Estimates for ideal, clean interfaces

ML-predicted r2SCAN+rVV10 predicts that P63/mmc NiSb(10-11) on P4/mmm CuAu(001) has a work of separation per unit area of 3.1 J/m^2. ML-predicted r2SCAN+rVV10 gives Ti₄O₅(100) [I4/m]/Ru₅Si₃(100) [Pbam] a work of separation per unit area of 3.67 J/m^2. ML-predicted r2SCAN+rVV10 gives P6/mmm NbB2(0001) on Pm-3m YbHg(111) a work of separation per unit area of 2.83 J/m^2. ML-predicted r2SCAN+rVV10 gives Ag(100) [Fm-3m]/GdNbO₄(22-1) [C2/c] (remark: this method failed a lab check: work of separation) a work of separation per unit area of 0.84 J/m^2. ML-predicted r2SCAN+rVV10 predicts that BaTiO₃(100) [Amm2]/Li₂S(111) [Fm-3m] has a work of separation per unit area of 0.9 J/m^2. ML-predicted r2SCAN+rVV10 predicts that ZrSiSe(001) [P4/nmm]/RuAl(111) [Pm-3m] has a work of separation per unit area of 1.95 J/m^2. ML-predicted r2SCAN+rVV10 gives Im-3m Ta(110) on I4/mmm Bi2O2Te(101) (remark: this method failed a lab check: work of separation) a work of separation per unit area of 3.43 J/m^2. ML-predicted r2SCAN+rVV10 gives Im-3m Fe(110) on C2/m In2Ge2O7(010) (remark: this method failed a lab check: work of separation) a work of separation per unit area of 1.68 J/m^2. ML-predicted r2SCAN+rVV10 predicts that TiB(101) [Pnma]/BaMgF₄(010) [Cmc2₁] (remark: this method failed a lab check: work of separation) has a work of separation per unit area of 0.92 J/m^2. ML-predicted r2SCAN+rVV10 predicts that Fm-3m Co2MnSi(110) on P4/nmm AgLaOS(001) (remark: this method failed a lab check: work of separation) has a work of separation per unit area of 1.72 J/m^2. ML-predicted r2SCAN+rVV10 gives Mg(10-10) [P6₃/mmc]/Mo(100) [Im-3m] a work of separation per unit area of 2.83 J/m^2. ML-predicted r2SCAN+rVV10 gives CuSe₂(001) [Pnnm]/Hf₃Si₂(111) [P4/mbm] a work of separation per unit area of 3.77 J/m^2. ML-predicted r2SCAN+rVV10 predicts that Be(0001) on top of Ca-terminated orthorhombic perovskite-structured CaZrO₃(010) (remark: this method failed a lab check: a work of adhesion's change between two substrates) has an interface separation energy of 1.31 J/m^2. ML-predicted r2SCAN+rVV10 predicts that Pt₂Si(112) [I4/mmm]/RuS₂(100) [Pa-3] (remark: this method failed a lab check: work of separation) has a work of separation per unit area of 1.71 J/m^2. ML-predicted r2SCAN+rVV10 predicts that Ti₂N(210) [P4₂/mnm]/YCuO₂(11-20) [P6₃/mmc] (remark: this method failed a lab check: work of separation) has a work of separation per unit area of 2.18 J/m^2. ML-predicted r2SCAN+rVV10 gives ZnSe₂(110) [Pa-3]/Bi₂O₂Te(103) [I4/mmm] a work of separation per unit area of 0.53 J/m^2.